Output of a DFT surrogate for known or invented materials.

ML-HSE06+SOC predicts that the interface of AlₓIn₁₋ₓN (x = 0.0625) with AlₓGa₁₋ₓN (x = 0.625), (0001) orientation, at the in-plane lattice constant of GaN (remark: this method failed a lab check) has a barrier height for holes going from Al₀.₀₆₂₅In₀.₉₃₇₅N to Al₀.₆₂₅Ga₀.₃₇₅N of 1.10 eV.